1. V(110) bonded to MgCO<sub>3</sub>(10−14) (calcite structure): ML-r2SCAN+rVV10 with HSE06 band edges E<sub>c</sub> − E<sub>F</sub> at the interface 2.18 eV
2. monoclinic Ga<sub>3</sub>AlN<sub>4</sub> (Cm, no. 8), Si-for-Ga substitution: ML-r2SCAN with HSE06 band edges (remark: further charges may be stable) transition level ε(+1/0) measured from the VBM 3.70 eV
3. beta-SrGe(PO<sub>4</sub>)<sub>2</sub>, neutral vacant Sr site, Sr-rich chemical potentials: ML-r²SCAN E<sub>form</sub> 12.28 eV
4. crystalline NiRu on amorphous HfSiO4: ML-r²SCAN (remark: a learned potential made the glass) unrelaxed work of adhesion 0.96 J m⁻²
5. AgPd4Al3 (R-3m): ML-r²SCAN estimated bandgap energy 0.00 eV
6. orthorhombic YbIrGe<sub>2</sub> (Cmcm, no. 63): ML-r²SCAN shear modulus μ 31.5 GPa
7. a-Ta<sub>0.9</sub>P<sub>0.1</sub>O<sub>2.5</sub>/Ge interface: ML-r2SCAN with hybrid band edges (remark: a learned potential made the glass; this method failed a lab check) conduction-band offset ΔE<sub>c</sub> (Ta<sub>0.9</sub>P<sub>0.1</sub>O<sub>2.5</sub> minus Ge) 1.61 eV
8. amorphous tantalum magnesium silicon oxide (Mg/(Ta+Mg+Si) = 0.38, Si/(Ta+Mg+Si) = 0.13): ML-r2SCAN with HSE06's shift (remark: a learned potential made the glass; this method failed a lab check) estimated Tauc bandgap E<sub>g</sub> 5.00 eV
9. monoclinic MnAl<sub>14</sub>Ge(10-2) surface (P2/m, no. 10): ML-r²SCAN work function 4.15 eV
10. triclinic RbTaH<sub>2</sub>Cl<sub>8</sub> (P-1, no. 2): ML-r2SCAN+rVV10 m<sub>h</sub>* 5.6 m_0
11. amorphous Se-Te-Sb (45 at.% Te and 7 at.% Sb, balance Se): ML-r2SCAN+rVV10 (remark: a learned potential made the glass) ρ 5.22 g/cm3
12. monoclinic Mn<sub>3</sub>Sn<sub>3</sub>Te<sub>8</sub>Pd<sub>18</sub> (C2/c, no. 15), (Pd_Sn + Sn_Pd) defect complex, charge: 0: ML-r²SCAN antisite pair formation energy (nearby sites) 1.42 eV
13. cubic BaAgGa(211) surface (P2<sub>1</sub>3, no. 198): ML-r²SCAN E<sub>surf</sub> 0.70 J m⁻²
14. film of Co<sub>3</sub>Cr on a-HfSiO<sub>4</sub>: ML-r²SCAN (remark: a learned potential made the glass) unrelaxed work of adhesion 1.34 J m⁻²
15. cubic Li<sub>4</sub>Ac<sub>2</sub>Pt<sub>2</sub>O<sub>11</sub> (Fd-3m, no. 227): ML-r²SCAN shear modulus μ 49.0 GPa
16. tetragonal zinc telluride (ZnTe) (P4<sub>2</sub>/mmc, no. 131), (101) surface, from the bulk band edges: ML-r²SCAN E<sub>vac</sub> − E<sub>VBM</sub> 5.28 eV
17. Zn(0001) bonded to KCl(110) (rock salt structure): ML-r2SCAN+rVV10 with HSE06 band edges E<sub>c</sub> − E<sub>F</sub> at the interface 2.80 eV
18. film of hexagonal C(0001) on cubic SrF<sub>2</sub>(111): ML-r2SCAN+rVV10 with HSE06 band edges (remark: this method failed a lab check) E<sub>c</sub> − E<sub>F</sub> at the interface 4.24 eV
19. tetragonal Pb<sub>5</sub>Mn<sub>5</sub>O<sub>13</sub> (P4/m, no. 83): ML-r2SCAN+U (remark: without LO-TO splitting) highest phonon wavenumber at q = 0 (without LO–TO splitting) 644 cm^-1
20. trigonal MgCl<sub>2</sub>(0001)/tetragonal HgCdTe<sub>2</sub>(112) [zincblende (110)] junction, lattice match 2: ML-r2SCAN+rVV10 (remark: this method failed a lab check) work per unit area to separate the interface into two free surfaces 0.14 J m⁻²
21. Ta host with Ru solute at T = 500 K: ML-r²SCAN segregation free energy at grain boundaries (ΔF<sub>seg</sub>) -0.45 eV
22. amorphous S-Ga-Se-Si (28 at.% Ga, 18 at.% Se and 6 at.% Si, balance S): an ML model of a learned potential ρ 3.23 g/cm3
23. tetragonal PtTcO<sub>3</sub> (P4mm, no. 99), O vacancy migration, ion charge: -2, path: the easiest: ML-r2SCAN on a learned potential's paths migration energy 1.85 eV
24. monoclinic BiSb<sub>5</sub>(11-1) surface (Cc, no. 9): ML-r2SCAN+rVV10 work function 4.37 eV